Predictions of a model fitted to DFT for known or invented materials (not calculations)

ML-GW (G0W0@r2SCAN) run on Sc4Ti3Cd2Ge3O20 [R3m] finished: predicted E_gap = 4.7 eV